Surrogate-model predictions

| Crystal | Space group | System | Method | Result |
|---|---|---|---|---|
| wurtzite GaN | - | As_{N}-F_{i} associate | ML-estimated HSE06 | binding energy (positive if they attract) (Fermi level at the conduction band's bottom) 0.16 eV |
| quartz (SiO2) | P3221, trigonal | P_{Si}-H_{i} associate | ML-predicted HSE06 | binding energy (positive if they attract) (Fermi level at the valence band's top) -1.18 eV |
| polar orthorhombic HfO2 | Pca21, orthorhombic | Mo_{Hf}-Sr_{Hf} associate | ML-HSE06 | binding energy (positive if they attract) (Mo_Hf(+2) + Sr_Hf(-2) → Mo_Hf–Sr_Hf(0)) 1.02 eV |
| diamond cubic Si | Fd-3m, cubic | Zn_{Si}-Mn_{i} associate | ML-estimated HSE06 | binding energy (positive if they attract) (Fermi level at the valence band's top) 1.71 eV |
| monoclinic ZrO2 | P21/c, monoclinic | Y_{Zr}-O_{i} associate | estimated HSE06 | binding energy (positive if they attract) (Y_Zr(-1) + O_i(+2) → Y_Zr–O_i(+1)) 0.82 eV |
| ordered Hf0.5Zr0.5O2 | Pc, monoclinic | Ge_{Zr}-Mg_{Hf} associate, an ordered alloy | ML-HSE06 | binding energy (positive if they attract) (Ge_Zr(0) + Mg_Hf(-2) → Ge_Zr–Mg_Hf(-2)) 0.27 eV |
| 4H-SiC | - | Au_{C}-Si_{C} associate | ML-estimated HSE06 | binding energy (positive if they attract) (Au_C(-2) + Si_C(0) → Au_C–Si_C(-2)) 0.26 eV |